Compound; Method; Remark; Work of separation W_sep [J/m^2]
Au(001)/ThO2(110) stack; ML-r2SCAN+rVV10; this method failed a lab check; 0.91